Surrogate-model predictions

[estimated r2SCAN+rVV10] orthorhombic BaCO3 (001)/orthorhombic SrCaSn (100): work of interfacial separation = 1 J m-2
[estimated r2SCAN+rVV10] orthorhombic Te2SO7 (010)/tetragonal PbTiO3 (100): work of interfacial separation = 0.2 J m-2
[estimated r2SCAN+rVV10] orthorhombic PtGe2 (110)/cubic TiN (100): work of interfacial separation = 1.1 J m-2
[estimated r2SCAN+rVV10] hexagonal Be (10-10)/hexagonal Tc (0001): work of interfacial separation = 4.8 J m-2
[estimated r2SCAN+rVV10] cubic SiC2N4 (100)/cubic ScPdSb (110): work of interfacial separation = 1.2 J m-2
[estimated r2SCAN+rVV10] P-3m1 Co2AlSi2(0001) on Fm-3m Mg2Ge(111) (remark: this method failed a lab check: work of separation): work of interfacial separation = 1.4 J m-2
[estimated r2SCAN+rVV10] cubic CoSi2 (110)/tetragonal NbPd3 (101): work of interfacial separation = 3.8 J m-2
[estimated r2SCAN+rVV10] tetragonal TiAl3 (001)/monoclinic ZrSe3 (101) (remark: this method failed a lab check: work of separation): work of interfacial separation = 2.1 J m-2
[estimated r2SCAN+rVV10] cubic HoTe (100)/orthorhombic GaO2H (100) (remark: this method failed a lab check: work of separation): work of interfacial separation = 0.7 J m-2
[estimated r2SCAN+rVV10] hexagonal Hf (10-10)/orthorhombic ScSi (010): work of interfacial separation = 2.6 J m-2
[estimated r2SCAN+rVV10] cubic Yb (111)/rhombohedral CuAlO2 (11-20) (remark: this method failed a lab check: work of separation): work of interfacial separation = 1.5 J m-2
[estimated r2SCAN+rVV10] cubic V (110)/cubic Cu3VS4 (110) (remark: this method failed a lab check: work of separation): work of interfacial separation = 3.3 J m-2
[estimated r2SCAN+rVV10] cubic Ni3Si (100)/tetragonal CoF2 (100) (remark: this method failed a lab check: work of separation): work of interfacial separation = 1.2 J m-2
[estimated r2SCAN+rVV10] orthorhombic SrY2O4 (001)/cubic InAs (110): work of interfacial separation = 0.7 J m-2
[estimated r2SCAN+rVV10] orthorhombic Sr3SiO (010)/cubic NaI (100): work of interfacial separation = 0.5 J m-2
[estimated r2SCAN+rVV10] P213 CoSi(100) on F-43m NbRuSb(100) (remark: this method failed a lab check: work of separation): work of interfacial separation = 2.9 J m-2
[estimated r2SCAN+rVV10] tetragonal NbPd3 (112)/trigonal Ta2N (10-10): work of interfacial separation = 4.4 J m-2
[estimated r2SCAN+rVV10] cubic HfIr3 (100)/cubic ThTe (100): work of interfacial separation = 6.3 J m-2
[estimated r2SCAN+rVV10] cubic Nb3Te (110)/trigonal BaMg2As2 (10-11) (remark: this method failed a lab check: work of separation): work of interfacial separation = 2.1 J m-2
[estimated r2SCAN+rVV10] Pm-3m SrTl(110) on Fm-3m Pt(111): work of interfacial separation = 3.2 J m-2
[estimated r2SCAN+rVV10] cubic Ag (111)/cubic Co (100): work of interfacial separation = 2.9 J m-2
[estimated r2SCAN+rVV10] P-6m2 NbN(10-10) on Fm-3m BaO(100) (remark: this method failed a lab check: work of separation): work of interfacial separation = 0.8 J m-2
[estimated r2SCAN+rVV10] orthorhombic LaGaO3 (100)/cubic ZnS (110): work of interfacial separation = 1.3 J m-2
[estimated r2SCAN+rVV10] Ni(001) on NaCl(110) (rock salt structure) (remark: this method failed a lab check: a work of adhesion's change between two substrates): work of separation (WoS) = 0.7 J m-2